{"compound": "Ga2SbP", "space_group": "I-42d", "system": "Ga vacancy, in the growth that favours it most", "method": "ML-r²SCAN+rVV10 with HSE06 band edges", "remark": "further charges may be stable", "formation energy with the Fermi level at midgap [eV]": 1.90}